{"compound": "tetragonal CsPrTe₄", "space_group": "P4/nbm, tetragonal", "method": "ML-r2SCAN and r2SCAN+rVV10", "electronic contribution to the dielectric constant": 8}
{"compound": "monoclinic DySe₃", "space_group": "P2₁/m, monoclinic", "method": "ML-r2SCAN and r2SCAN+rVV10", "electronic contribution to the dielectric constant": 8}
{"compound": "rhombohedral Be₂(BO₃)I", "space_group": "R3̄c, rhombohedral", "method": "ML-DFT-r2SCAN", "electronic contribution to the dielectric constant": 2.9}
{"compound": "trigonal Sr₃Sc₃Ge₂TaO₁₄", "space_group": "P321, trigonal", "method": "ML-DFT-r2SCAN", "electronic contribution to the dielectric constant": 3.6}
{"compound": "trigonal Mg₂In₂S₅", "space_group": "P3̄m1, trigonal", "method": "ML-DFT-r2SCAN", "electronic contribution to the dielectric constant from r2SCAN": 5.2}
{"compound": "monoclinic lutetium sulfide", "space_group": "C2, monoclinic", "method": "ML-DFT-HSE06", "electronic contribution to the dielectric constant": 5.5}
{"compound": "hexagonal CsK₃ZnSb₂", "space_group": "P6₃/mmc, hexagonal", "method": "ML-DFT-HSE06", "electronic contribution to the dielectric constant": 5.2}
{"compound": "tetragonal Cu₂GaBS₄", "space_group": "I4̄, tetragonal", "method": "ML-DFT-HSE06", "electronic contribution to the dielectric constant": 6.6}
{"compound": "CaTiWO6", "space_group": "P-31c", "method": "ML-DFT-HSE06", "electronic contribution to the dielectric constant": 4.2}
{"compound": "monoclinic TiGe₆F₁₆", "space_group": "C2/c, monoclinic", "method": "ML-r2SCAN and r2SCAN+rVV10", "electronic contribution to the dielectric constant": 2.9}
{"compound": "CaP2", "space_group": "P21/c", "method": "ML-DFT-r2SCAN", "electronic contribution to the dielectric constant from r2SCAN": 9}
{"compound": "cubic ordered GaSb₀.₂₅As₀.₇₅", "space_group": "P4̄3m, cubic", "method": "ML-r2SCAN and r2SCAN+rVV10", "electronic contribution to the dielectric constant": 13}
{"compound": "KPb2(LiPO4)(Li2PO4)3·2H2O", "space_group": "P1", "method": "ML-DFT-r2SCAN", "electronic contribution to the dielectric constant": 2.8}
{"compound": "monoclinic W₁₂Te₂Se₁₁S₁₁", "space_group": "P2₁, monoclinic", "method": "ML-DFT-r2SCAN", "electronic contribution to the dielectric constant from r2SCAN": 11}
{"compound": "trigonal SrLaBSnO₆", "space_group": "P3m1, trigonal", "method": "ML-DFT-HSE06", "electronic contribution to the dielectric constant": 3.6}
{"compound": "Ba5Cu2O8", "space_group": "I4/mmm", "method": "ML-DFT-r2SCAN", "electronic contribution to the dielectric constant": 5.0}
{"compound": "rhombohedral TlBiFeTaO₆", "space_group": "R3, rhombohedral", "method": "ML-HSE06, on the structure from r2SCAN+U", "electronic contribution to the dielectric constant": 5.9}
{"compound": "Ca3Co2Mn(SiO3)6", "space_group": "P-1", "method": "ML-r2SCAN+U and HSE06", "electronic contribution to the dielectric constant": 2.9}
{"compound": "orthorhombic Ti(OH)I", "space_group": "Pnma, orthorhombic", "method": "ML-DFT-r2SCAN", "electronic contribution to the dielectric constant": 6.6}
{"compound": "tetragonal ScRuTaO₆", "space_group": "P4₂nm, tetragonal", "method": "ML-PBEsol+U", "electronic contribution to the dielectric constant": 7.2}
{"compound": "monoclinic Ga₃AsSe₃", "space_group": "Cm, monoclinic", "method": "ML-DFT-HSE06", "electronic contribution to the dielectric constant": 7.6}
{"compound": "triclinic LaSbPRhO₈", "space_group": "P1̄, triclinic", "method": "ML-DFT-HSE06", "electronic contribution to the dielectric constant": 3.8}
{"compound": "orthorhombic Be₂SiON₂", "space_group": "Pmc2₁, orthorhombic", "method": "ML-DFT-r2SCAN", "electronic contribution to the dielectric constant": 3.8}
{"compound": "Na7LiDy7TmO16", "space_group": "R3m", "method": "ML-DFT-r2SCAN", "electronic contribution to the dielectric constant": 3.4}